Approximate values from a learned model:

With ML-r²SCAN+rVV10, we obtain for triclinic HfZrO4(110) [baddeleyite (110)] on top of CdBr2(0001) (remark: this method failed a lab check) a work per unit area to separate the interface into two free surfaces of 0.33 J/m².
Calculations on Im-3m Li(100) on Fd-3m YRh2(100) with ML-r²SCAN+rVV10 (remark: this method failed a lab check) yield a work per unit area to separate the interface into two free surfaces of 2.29 J/m².
Calculations on Al(111) on top of BiGaO3(001), lattice match 2 with ML-r²SCAN+rVV10 (remark: this method failed a lab check) yield a work per unit area to separate the interface into two free surfaces of 1.30 J/m².
Calculations on MgSiN2(120) on top of BaTe2(100) with ML-r²SCAN+rVV10 (remark: this method failed a lab check) yield a work per unit area to separate the interface into two free surfaces of 0.99 J/m².
With ML-r²SCAN+rVV10, we obtain for Pmc21 ScAlN2(010) [wurtzite (10-10)] on P63mc ZnO(11-20) (remark: this method failed a lab check) a work per unit area to separate the interface into two free surfaces of 2.66 J/m².
With ML-r²SCAN+rVV10, we obtain for P42/mnm RuO2(100) on P-4m2 InGaSb2(001) [zincblende (100)] (remark: this method failed a lab check) a work per unit area to separate the interface into two free surfaces of 1.23 J/m².
With ML-r²SCAN+rVV10, we obtain for WO3(001) on top of Li2Te(111) (remark: this method failed a lab check) a work per unit area to separate the interface into two free surfaces of 0.53 J/m².
Calculations on Ir(100) on top of AlInN2(010) [wurtzite (10-10)] with ML-r²SCAN+rVV10 (remark: this method failed a lab check) yield a work per unit area to separate the interface into two free surfaces of 3.03 J/m².
Calculations on RbO(011) on top of AgCoO2(0001) with ML-r²SCAN+rVV10 (remark: this method failed a lab check) yield a work per unit area to separate the interface into two free surfaces of 1.20 J/m².
With ML-r²SCAN+rVV10, we obtain for Fm-3m CrN(100) on I41/a SrMoO4(001) (remark: this method failed a lab check) a work per unit area to separate the interface into two free surfaces of 1.24 J/m².
Calculations on MgSe(100) on top of ZnAs4(103) (P41212), lattice match 3 with ML-r²SCAN+rVV10 (remark: this method failed a lab check) yield a work per unit area to separate the interface into two free surfaces of 0.42 J/m².
With ML-r²SCAN+rVV10, we obtain for Ni3P(110) on top of Bi2O2Te(103) (remark: this method failed a lab check) a work per unit area to separate the interface into two free surfaces of 1.36 J/m².
Calculations on P6222 CrSi2(10-10) on Fm-3m Cu(111), fit 2 with ML-r²SCAN+rVV10 (remark: this method failed a lab check) yield a work per unit area to separate the interface into two free surfaces of 3.25 J/m².
Calculations on Pm-3m ZrRu(110) on Pnma BaCu2S2(001) with ML-r²SCAN+rVV10 (remark: this method failed a lab check) yield a work per unit area to separate the interface into two free surfaces of 2.91 J/m².
Calculations on 6H SiC(10-10) on Pnma CaSnO3(010) with ML-r²SCAN+rVV10 (remark: this method failed a lab check) yield a work per unit area to separate the interface into two free surfaces of 3.11 J/m².
Calculations on Im-3m V(100) on I-42d CuGaSe2(110) with ML-r²SCAN+rVV10 (remark: this method failed a lab check) yield a work per unit area to separate the interface into two free surfaces of 2.75 J/m².
Calculations on LaRu2(111) on top of CaHI(001) with ML-r²SCAN+rVV10 (remark: this method failed a lab check) yield a work per unit area to separate the interface into two free surfaces of 0.45 J/m².
Calculations on CrSb(10-10) on top of Ba4Ta2O9(0001) with ML-r²SCAN+rVV10 (remark: this method failed a lab check) yield a work per unit area to separate the interface into two free surfaces of 0.32 J/m².
Calculations on Cmcm YGe(001) on I-4 ZnAl2Te4(100) with ML-r²SCAN+rVV10 (remark: this method failed a lab check) yield a work per unit area to separate the interface into two free surfaces of 0.69 J/m².
Calculations on CuPN2(101) on top of V3Sn(100) with ML-r²SCAN+rVV10 (remark: this method failed a lab check) yield a work per unit area to separate the interface into two free surfaces of 3.95 J/m².
With ML-r²SCAN+rVV10, we obtain for ZnTe(110) on top of Pb2ZrTiO6(100) [perovskite (110)] (remark: this method failed a lab check) a work per unit area to separate the interface into two free surfaces of 0.79 J/m².
With ML-r²SCAN+rVV10, we obtain for Pt3Te4(0001) on top of hexagonal MoTe2(0001) (remark: this method failed a lab check) a work per unit area to separate the interface into two free surfaces of 0.36 J/m².
With ML-r²SCAN+rVV10, we obtain for hexagonal MoTe2(0001) on top of Ca2ZnN2(001) (remark: this method failed a lab check) a work per unit area to separate the interface into two free surfaces of 0.56 J/m².
Calculations on ZrGeTe4(010) on top of hexagonal BN(0001) with ML-r²SCAN+rVV10 (remark: this method failed a lab check) yield a work per unit area to separate the interface into two free surfaces of 0.25 J/m².
With ML-r²SCAN+rVV10, we obtain for monoclinic MoO2(100) on top of Cu2GeTe3(010) (remark: this method failed a lab check) a work per unit area to separate the interface into two free surfaces of 0.52 J/m².
With ML-r²SCAN+rVV10, we obtain for TaGe2(10-11) on top of PbSe(100) (remark: this method failed a lab check) a work per unit area to separate the interface into two free surfaces of 0.98 J/m².
Calculations on VRh3(110) on top of InGaO3(0001) with ML-r²SCAN+rVV10 (remark: this method failed a lab check) yield a work per unit area to separate the interface into two free surfaces of 2.39 J/m².
With ML-r²SCAN+rVV10, we obtain for KCl(110) on top of LaBO3(101) (remark: this method failed a lab check) a work per unit area to separate the interface into two free surfaces of 0.70 J/m².
Calculations on BAsO4(100) on top of orthorhombic CsPbBr3(010) with ML-r²SCAN+rVV10 (remark: this method failed a lab check) yield a work per unit area to separate the interface into two free surfaces of 0.35 J/m².
With ML-r²SCAN+rVV10, we obtain for Fm-3m ZrO2(110) on P63/mmc Zr(10-11) (remark: this method failed a lab check) a work per unit area to separate the interface into two free surfaces of 2.75 J/m².
Calculations on ScAl3(100) on top of MgAl2O4(100), lattice match 2 with ML-r²SCAN+rVV10 (remark: this method failed a lab check) yield a work per unit area to separate the interface into two free surfaces of 2.09 J/m².
Calculations on SrCl2(111) on top of SiTe2(10-10) with ML-r²SCAN+rVV10 (remark: this method failed a lab check) yield a work per unit area to separate the interface into two free surfaces of 0.20 J/m².